Machine-learning estimates, not calculations

Compound  Functional  Remark  Work of separation W$_{sep}$ [J m⁻²]
AgMg(110)/calcium fluoride (111) (fluorite type) interface  surrogate r2SCAN+rVV10  this method failed a lab check: a work of adhesion's change between two substrates  0.56